{"formula": "LaMg₂Ni₉", "sg": "R3̄m", "case": "neutral Mg vacancy (V(Mg)), magnesium chemical potential at its upper limit", "xc": "ML-r²SCAN", "net magnetic moment change Δμ [μB]": 1.2}
{"formula": "Sc₄FeSb₂S₁₀", "sg": "Pbcm", "case": "neutral Fe vacancy (V(Fe)), iron chemical potential at its upper limit", "xc": "ML-r²SCAN", "net magnetic moment change Δμ [μB]": 3.6}
{"formula": "NdNiO₃", "sg": "R3̄c", "case": "neutral Nd vacancy (V(Nd)), neodymium chemical potential at its upper limit", "xc": "ML-r2SCAN+U", "remark": "4f moments left out", "net magnetic moment change Δμ [μB]": -3.2}
{"formula": "MoSn₄O₁₀", "sg": "P1̄", "case": "neutral Sn vacancy (V(Sn)), tin chemical potential at its upper limit", "xc": "ML-r²SCAN", "net magnetic moment change Δμ [μB]": -0.1}
{"formula": "CaSb₇O₁₂", "sg": "Im3̄", "case": "neutral Ca vacancy (V(Ca)), calcium chemical potential at its upper limit", "xc": "ML-r2SCAN+U", "net magnetic moment change Δμ [μB]": 0.0}
{"formula": "Hf2Ni2Si3", "sg": "Cmcm", "case": "neutral Ni vacancy, Ni-rich", "xc": "ML-r²SCAN", "net magnetic moment change Δμ [μB]": 0.0}
{"formula": "ZrMnGe", "sg": "P6̄2m", "case": "neutral Ge vacancy (V(Ge)), germanium chemical potential at its upper limit", "xc": "ML-r²SCAN", "net magnetic moment change Δμ [μB]": 0.0}
{"formula": "YScOSe₂", "sg": "Aem2", "case": "neutral Se vacancy (V(Se)), selenium chemical potential at its upper limit", "xc": "ML-r²SCAN", "net magnetic moment change Δμ [μB]": 0.0}
{"formula": "La2P2Ge", "sg": "C2/c", "case": "neutral Ge vacancy, Ge-rich", "xc": "ML-r²SCAN", "net magnetic moment change Δμ [μB]": 0.0}
{"formula": "TaFe₉P₃N", "sg": "Cm", "case": "neutral Fe vacancy (V(Fe)), iron chemical potential at its upper limit", "xc": "ML-r²SCAN", "net magnetic moment change Δμ [μB]": -1.7}
{"formula": "Ni₂CoAl", "sg": "Fm3̄m", "case": "neutral Co vacancy (V(Co)), cobalt chemical potential at its upper limit", "xc": "ML-r²SCAN", "net magnetic moment change Δμ [μB]": -1.6}
{"formula": "Th₈Tc₃Se₄S", "sg": "P3m1", "case": "neutral S vacancy (V(S)), sulfur chemical potential at its upper limit", "xc": "ML-r2SCAN+rVV10", "net magnetic moment change Δμ [μB]": 0.0}
{"formula": "Y₆InAl₅", "sg": "Immm", "case": "neutral Al vacancy (V(Al)), aluminum chemical potential at its upper limit", "xc": "ML-r²SCAN", "net magnetic moment change Δμ [μB]": 0.0}
{"formula": "V8O5", "sg": "R-3m", "case": "neutral O vacancy, O-rich", "xc": "ML-r²SCAN", "net magnetic moment change Δμ [μB]": 0.0}
{"formula": "LaRh2Ga", "sg": "Pnma", "case": "neutral Rh vacancy, Rh-rich", "xc": "ML-r²SCAN", "net magnetic moment change Δμ [μB]": 0.0}
{"formula": "RuSi₂", "sg": "Fm3̄m", "case": "neutral Ru vacancy (V(Ru)), ruthenium chemical potential at its upper limit", "xc": "ML-r²SCAN", "net magnetic moment change Δμ [μB]": 0.0}